Estimated by a model fitted to DFT

1. β-Si3N4 in P63/m, Al_Si-C_i pair: ML-HSE06 pair binding energy (Al_Si(-1) + C_i(0) → Al_Si–C_i(-1)) 0.29 eV
2. 2H-MoS2 in P63/mmc, Ti occupying one Mo site adjacent to Co at an interstitial site: ML-estimated HSE06 fixed-charge binding energy for Ti_Mo(-1) + Co_i(+1) → Ti_Mo–Co_i(0) 0.7 eV
3. zinc-blende GaAs, nearest-neighbor pair of Cl in place of one As atom and substitutional Al on the Ga sublattice: estimated HSE06 binding energy evaluated at the valence band's top 0.16 eV
4. wurtzite AlN, Zr substituting for Al and interstitial K on neighbouring sites: ML-HSE06 binding energy with pair and constituents neutral 1.52 eV
5. 3C-SiC, complex of C in place of one Si atom and Te replacing a Si atom: ML-estimated HSE06 charge-conserving binding energy for C_Si(0) + Te_Si(+2) → C_Si–Te_Si(+2) 0.12 eV
6. tetragonal rutile SnO2, K on Sn's site next to Nb on Sn's site: estimated HSE06 binding energy (Fermi level at the valence band's top) 0.24 eV
7. α-quartz SiO2, one Zr atom in place of a host Si atom adjacent to substitutional Nb on the Si site: ML-HSE06 Fermi-level-dependent binding energy at the conduction band's bottom 0.34 eV
8. hafnon (HfSiO4), Na on Si's site next to Si on Hf's site: ML-HSE06 energy gain upon Na_Si(-1) + Si_Hf(0) → Na_Si–Si_Hf(-1) 1.87 eV
9. θ-Al2O3 in C2/m, Ca at an Al site next to a V_O vacancy: estimated HSE06 Fermi-level-dependent binding energy at the valence band's top 0.82 eV
10. sphalerite ZnTe, single Mn atom replacing Zn next to Si substituting for Zn: estimated HSE06 binding energy for all-neutral constituents 0.33 eV
11. diamond cubic Si in Fd-3m, nearest-neighbour pair of one Mn atom in place of a host Si atom and an extra C atom between lattice sites: estimated HSE06 binding energy for Mn_Si(+1) + C_i(0) → Mn_Si–C_i(+1) 1.2 eV
12. baddeleyite (ZrO2), complex of the C_O substitutional defect and the O_i defect at nearest-neighbour separation: ML-estimated HSE06 energy released by the reaction C_O(+2) + O_i(-2) → C_O–O_i(0) 2.96 eV
13. InGaZnO4 in P2/m, Fe_In substitution paired with tungsten replacing a zinc atom, an ordered alloy: ML-HSE06 binding energy associated with Fe_In(-1) + W_Zn(+2) → Fe_In–W_Zn(+1) 0.72 eV
14. monoclinic HfO2, complex of a sulfur atom occupying an oxygen site and an iron atom at an interstitial site: ML-estimated HSE06 neutral-state association energy 0.46 eV
15. tetragonal GeO2, complex of magnesium in place of one germanium atom and an extra, interstitial carbon atom: surrogate HSE06 energy gain upon Mg_Ge(-2) + C_i(+2) → Mg_Ge–C_i(0) 2.61 eV
16. B1 MgO, Li on Mg's site next to interstitial Co: ML-predicted HSE06 energy lowering upon pairing, Li_Mg(-1) + Co_i(+3) → Li_Mg–Co_i(+2) 1.99 eV